Estimates, from a fitted model

ML-estimated Young's modulus E of Ba1 Mn1 Si1 at 300 K: 46.6 gigapascals
Lab notebook, p. 12: Pr₀.₆₆₇Yb₀.₆₆₇Sc₀.₆₁₃₆Al₀.₀₅₃₄Ge₂O₇, ML-estimated tensile modulus = 205 GPa